ML estimates for possibly hypothetical materials:

With ML-r2SCAN, we obtain for monoclinic ErNaO8W2 (P2/c, no. 13) (300 K) a thermal-conductivity-weighted median phonon group velocity of 2.08 km/s.